These calculated values have been blurred a little, so none is exact.

With exchange and correlation described by approximate HSE06, the highest TS energy among impurity hops for diffusion of the B_Si-V_Si complex in diamond-cubic silicon (q=0, unpaired electrons: 1) is 2.60 eV.
The approximate r²SCAN prediction for the highest TS energy among impurity hops of diffusion of the Mo_Ta-V_Ta complex in WC-type tantalum nitride is 3.63 eV.
The value we adopt for the approximate HSE06 highest TS energy among impurity hops of diffusion of the Si_In-V_In complex in bixbyite indium oxide (q=-2) is 1.39 eV.
Estimated highest TS energy among impurity hops for diffusion of the C_N-V_N complex in hexagonal boron nitride (q=0) (approximate r²SCAN): about 4.76 eV.
The value we adopt for the approximate r²SCAN highest TS energy among impurity hops of Ag migration by the vacancy mechanism in Cu (Fm-3m, fcc, on Cu's site, paired with a vacancy of Cu) is 0.18 eV.
Approximate HSE06 predicts the highest TS energy among impurity hops for diffusion of the Al_Zr-V_Zr complex in monoclinic zirconia (q=-5) (remark: The guest and the vacancy have formal charges of one sign, so they may repel, and be kept together only by the definition) to be 1.6 eV.
Entry for diffusion of the N_Se-V_Se complex in zincblende zinc selenide (q=-1): approximate HSE06 highest TS energy among impurity hops = 3.2 eV.
For diffusion of the Ru_Rh-V_Rh complex in fcc rhodium, the highest TS energy among impurity hops expected from approximate r²SCAN is 1.7 eV.
We consider Zr migration by the vacancy mechanism in TiSi2 (Fddd, C54, on Ti's site, paired with a vacancy of Ti), for which the approximate r²SCAN highest TS energy among impurity hops is 3.70 eV.
